README: all listed values are machine-learned estimates of what the stated method would give and should not be cited as calculations or measurements. Some random noise has been added.

For the interface segregation energy (referenced to the dopant inside the semiconductor, negative if the best interface site attracts it) of the HfSi$_{2}$/Ge (110) heterointerface hosting one carbon atom in place of a host Ge atom (remark: an idealized interface), ML-r2SCAN meta-GGA yields -1.4 eV.
Applied to the nitrogen interstitial trapped by the vacancy-centred BiV cluster in diamond-cubic Ge (Fd-3m, No. 227) (remark: all defects neutral), ML-HSE06 hybrid DFT gives the incremental interstitial binding energy as 2.5 eV.
We consider interstitial iron at the plane of contact between a-La$_{2}$O$_{3}$ and Ge (100) (remark: an idealized interface; a learned potential made the glass), for which the ML-r2SCAN meta-GGA solute segregation energy (energy with the dopant at its preferred interface site less that with it in the semiconductor) is about -1.36 eV.
The ML-HSE06 hybrid DFT incremental binding energy (separate cluster and interstitial minus the combined complex, all neutral) for the complex formed when an extra oxygen atom between lattice sites joins a dopant-vacancy complex of composition Mg3V in Ge is 3.99 eV.
For the total complex binding energy (summed formation energies of the neutral constituents minus that of the neutral cluster) of the NSeV complex in Ge, ML-HSE06 hybrid DFT yields 3.8 eV.
The ML-HSE06 hybrid DFT number for the binding energy (positive if they attract) (between neutral defects) of La on Ge's site next to Zn on Ge's site in diamond-cubic Ge (Fd-3m) is 1.1 eV.
The ML-r2SCAN meta-GGA relaxed film-substrate work of separation for the interface between Cu (111) and WO$_{3}$ (010) (monoclinic tungsten trioxide structure) containing oxygen at 9.0 atoms per nm² (remark: not checked against measurements) is about 0.1 J/m².
